Calculated results with some random noise added

compound	symmetry	system	theory	remark	result
monoclinic HfO2	-	Zr on Hf's site next to interstitial O	approximate HSE06	-	0/-2 thermodynamic level (from VBM) 2.4 eV
wurtzite GaN	P63mc	complex of substitutional Be on the Ga sublattice and Li on the Ga site	approximate HSE06	the host may rearrange around Be_Ga–Li_Ga(0)	thermodynamic charge transition level (0/-2) from the valence band 0.9 eV
alpha-Al2O3	R-3c	Cl replacing an O atom next to Hf in place of one Al atom	approximate HSE06	-	binding energy associated with Cl_O(+1) + Hf_Al(+1) → Cl_O–Hf_Al(+2) -0.58 eV
bixbyite In2O3	-	Ge_In-F_i complex	approximate HSE06	Ge_In–F_i can rearrange into a lower defect	ε(+1/0) − E_V 0.86 eV
2H-AlN	-	Be at a site normally held by Al next to substitutional Zn on the Al site	approximate HSE06	-	complex binding energy for total charge -2 -0.88 eV
4H-SiC	P63mc	Ga replacing a Si atom beside Ga in place of one Si atom	approximate HSE06	-	equilibrium binding energy at mid-gap -0.59 eV
HfZrO4	Pc	Ta occupying one Hf site immediately neighbouring a single Al atom replacing Zr, an ordered alloy	approximate HSE06	-	pair binding energy (Al_Zr(-1) + Ta_Hf(+1) → Al_Zr–Ta_Hf(0)) 0.49 eV
zircon, ZrSiO4	-	complex of the O vacancy and Al occupying one Si site at nearest-neighbour separation	approximate HSE06	-	binding energy (attraction positive) for Al_Si(-1) + v_O(+1) → Al_Si–v_O(0) 0.54 eV
diamond cubic Si	Fd-3m	extra, interstitial nitrogen atom paired with an extra, interstitial nitrogen atom	approximate HSE06	-	neutral complex dissociation energy 4.15 eV
molybdenite (MoS2)	P63/mmc	empty Mo lattice site next to the N_S substitutional defect	approximate HSE06	the host may rearrange around N_S–v_Mo(-2); N_S–v_Mo can rearrange into a lower defect	binding energy of the pair in charge state -2 0.2 eV